tetragonal Sr2PtSi2 in P4/mbm
functional: ML-DFT (r2SCAN)
bandgap calculated with spin–orbit coupling (SOC): 0.00 eV

orthorhombic KPbTiCl6 in Pccm
functional: ML-r2SCAN+U
bandgap calculated with spin–orbit coupling (SOC): 1.59 eV

triclinic Sn2GeSi in P-1
functional: ML-DFT (r2SCAN)
bandgap calculated with spin–orbit coupling (SOC): 0.07 eV

LiScAs2S6 in P-31c
functional: ML-hybrid DFT (HSE06)
bandgap calculated with spin–orbit coupling (SOC): 2.86 eV